crystal	symmetry	system	method	remark	result
Sr2GaSi6	P6/mmm	-	ML-r²SCAN	-	predicted energy band gap 0.00 eV
Ru8Ga	R-3, no. 148	(20-25) slab	ML-r²SCAN	-	E_vac − EF 4.76 eV
NbRh–InP(001) interface	-	-	ML-r²SCAN	-	interface energy per unit area 0.01 J m⁻²
hafnium metal	P6_3/mmc, no. 194	isolated Sb impurity	ML-r²SCAN	-	solution enthalpy referenced to the pure solute element -0.86 eV
BiZnTe	P-1	-	ML-r2SCAN+rVV10	-	bulk modulus B0 24.3 GPa
cubic GaP(110) covered by rhombohedral Sb2Te3(0001)	-	-	ML-r2SCAN+rVV10	this method failed a lab check	W_sep 0.30 J m⁻²
TiNbSbO6	Pna2_1, no. 33	(100) slab, from the bulk band edges	ML-HSE	-	IP 7.17 eV
tetragonal Si3Ge(112) [diamond structure (110)] covered by α-BiTaO4(010)	-	-	ML-r2SCAN+rVV10	this method failed a lab check	W_sep 1.26 J m⁻²